Surrogate-model predictions

1. rutile iridium oxide (101)/fcc rhodium(111): ML-predicted r2SCAN+rVV10 work of separation 3.2 J/m²
2. P42/mnm TiO2(101) on Fm-3m Na2S(111): ML-predicted r2SCAN+rVV10 work of separation 0.44 J/m²
3. hexagonal nickel antimonide (0001)/tetragonal bismuth oxytelluride (101): ML-predicted r2SCAN+rVV10 (remark: this method failed a lab check: work of separation) work of separation 1.71 J/m²
4. Ibam V6Si5(010) on P6/mmm NbAu2(10-10): ML-predicted r2SCAN+rVV10 work of separation 4.43 J/m²
5. Fm-3m ThGe(100) on I-42d CuPN2(101): ML-predicted r2SCAN+rVV10 (remark: this method failed a lab check: work of separation) work of separation 2.85 J/m²
6. tetragonal ditantalum boride (001)/cubic germanium(110): ML-predicted r2SCAN+rVV10 (remark: this method failed a lab check: work of separation) work of separation 3.42 J/m²
7. rocksaline MgMoN2(0001)/antifluorite lithium oxide (111): ML-predicted r2SCAN+rVV10 work of separation 2.75 J/m²
8. anti-ThCr2Si2-type La2BiO2(101)/cubic cobalt aluminide (100): ML-predicted r2SCAN+rVV10 work of separation 2.68 J/m²
9. cubic ruthenium aluminide (111)/hexagonal copper(II) sulfide (0001): ML-predicted r2SCAN+rVV10 work of separation 2.79 J/m²
10. I41/a HfGeO4(001) on Pnma PbBr2(100): ML-predicted r2SCAN+rVV10 work of separation 0.35 J/m²
11. film of magnesium(0001) on scheelite-structured lead tungstate (101): ML-predicted r2SCAN+rVV10 (remark: this method failed a lab check: a work of adhesion's change between two substrates) work of separation 0.55 J/m²
12. rhombohedral lanthanum aluminate (01-12)/tetragonal zirconia(001): ML-predicted r2SCAN+rVV10 work of separation 1.93 J/m²
13. P-3m1 MgI2(0001) on Ibam Ba2ZnSb2(110): ML-predicted r2SCAN+rVV10 work of separation 0.22 J/m²
14. α-Ga(100)/rhombohedral Bi3Se4(0001): ML-predicted r2SCAN+rVV10 work of separation 0.44 J/m²
15. Im-3m Nb(100) on F-43m YPtSb(100): ML-predicted r2SCAN+rVV10 (remark: this method failed a lab check: work of separation) work of separation 2.71 J/m²
16. orthorhombic yttrium monosilicide (111)/cubic germanium(110): ML-predicted r2SCAN+rVV10 (remark: this method failed a lab check: work of separation) work of separation 1.96 J/m²